| compound | space group | theory | shear modulus [GPa] |
|---|---|---|---|
| triclinic Si3BN5 | P-1, no. 2 | ML-r2SCAN | 117 |